Estimated by a model fitted to DFT

Q: What does ML-predicted r2SCAN+rVV10 give for Pm-3m BaNbO3(110) on Pm-3m Ca3PN(110) (remark: this method failed a lab check: work of separation)?
A: The ideal work of separation is 0.71 J/m2.